Machine-learning estimates, not calculations

At the estimated r2SCAN+rVV10 level, bcc Ta(110) grown on hexagonal BaNiO3(10-10) (remark: this method failed a lab check: work of separation) shows a W_sep of 2.58 J m-2. According to estimated r2SCAN+rVV10, hexagonal PdTe(10-10) grown on bcc Nb(110) has a W_sep of 3.05 J m-2. According to estimated r2SCAN+rVV10, A15 Nb3Au(100) grown on hexagonal YCu5(10-10) has a W_sep of 3.45 J m-2. According to estimated r2SCAN+rVV10, β′-NbRu(101) grown on trigonal Te(10-10) (remark: this method failed a lab check: work of separation) has a W_sep of 2.85 J m-2. At the estimated r2SCAN+rVV10 level, P-6m2 WC(10-10) on Fm-3m LiI(110) (remark: this method failed a lab check: work of separation) shows a W_sep of 0.33 J m-2. According to estimated r2SCAN+rVV10, tetragonal W2B(001) grown on tetragonal Bi2OS2(001) (remark: this method failed a lab check: work of separation) has a W_sep of 2.97 J m-2. According to estimated r2SCAN+rVV10, rhombohedral Ni3C(11-23) grown on bcc Na(110) has a W_sep of 1.82 J m-2. According to estimated r2SCAN+rVV10, body-centered tetragonal In(001) grown on cubic FeRh(100) has a W_sep of 2.7 J m-2.